Machine-learning estimates, not calculations

estimated HSE06 gives Si in place of one Ti atom next to a V_Ti vacancy in tetragonal SrTiO3 (space group I4/mcm) a binding energy (positive if they attract) (between neutral defects) of 0.22 eV.
ML-predicted HSE06 predicts that a complex of Hf substituting for In and the Ti-on-Zn substitution at nearest-neighbour separation in InGaZnO4 (space group P2/m) (an ordered alloy) has a binding energy when E_F lies at the valence band's top of -0.38 eV.